ML estimates for possibly hypothetical materials:

ML-DFT (r2SCAN) run on KH3Zn(CN)6 [P-1, No. 2] finished: shear elastic modulus = 5.8 GPa
ML-r2SCAN+rVV10 with HSE06 band edges run on Ga (010)/rhombohedral trifluoride-structured AlF3 (11−20) interface finished: n-type Schottky barrier = 2.17 eV